Machine-learning estimates, not calculations

1. K (110)/Si-terminated 312 MAX-structured Ti$_3$SiC$_2$ (0001): ML-r2SCAN+rVV10 (remark: this method has passed no lab check, and failed one on pairs that react) ideal work of separation 1.2 J/m^2
2. I4$_1$/amd YSi$_2$ (101) covered by P$\bar{6}$m2 MoC (11$\bar{2}$0): ML-r2SCAN+rVV10 ideal work of separation 2.9 J/m^2
3. P$\bar{3}$m1 BaMg$_2$P$_2$ (0001) covered by P6$_3$mc Ru$_7$B$_3$ (0001): ML-r2SCAN+rVV10 (remark: this method failed a lab check: work of separation) ideal work of separation 2.9 J/m^2
4. P6$_3$/mmc WS$_2$ (0001) covered by P$\bar{3}$m1 ZrS$_2$ (0001): ML-r2SCAN+rVV10 ideal work of separation 0.3 J/m^2